Estimates for ideal, clean interfaces

TaO$_2$(110) (P4$_2$/mnm)/IrGe(011) (Pnma) was studied in ML-r2SCAN+rVV10, where its interfacial work of separation equals 1.37 J/m2. Within ML-r2SCAN+rVV10, ZrO$_2$(001) (P4$_2$/nmc)/NaH(100) (Fm$\bar{3}$m) is found to have an interfacial work of separation of 0.53 J/m2. Within ML-r2SCAN+rVV10, CdUO$_4$(010) (Cmmm)/CaMg$_2$N$_2$(10$\bar{1}$1) (P$\bar{3}$m1) is found to have an interfacial work of separation of 1.05 J/m2. Within ML-r2SCAN+rVV10, P4/mmm TiAl(101) on P63/mmc Ti2GaN(0001) is found to have an interfacial work of separation of 4.2 J/m2. Within ML-r2SCAN+rVV10, Ge$_2$As$_2$Te$_5$(0001) (P$\bar{3}$m1)/Cs$_2$SnCl$_6$(111) (Fm$\bar{3}$m) is found to have an interfacial work of separation of 0.23 J/m2. Pd(110) (Fm$\bar{3}$m)/Sr$_2$B$_2$O$_5$(100) (P2$_1$/c) was studied in ML-r2SCAN+rVV10 (remark: this method failed a lab check: work of separation), where its interfacial work of separation equals 0.93 J/m2. Within ML-r2SCAN+rVV10, Sc$_5$Ge$_3$(10$\bar{1}$0) (P6$_3$/mcm)/TaP(101) (I4$_1$md) is found to have an interfacial work of separation of 3.32 J/m2. Within ML-r2SCAN+rVV10, DyH$_2$(111) (Fm$\bar{3}$m)/La(100) (Fm$\bar{3}$m) is found to have an interfacial work of separation of 1.42 J/m2.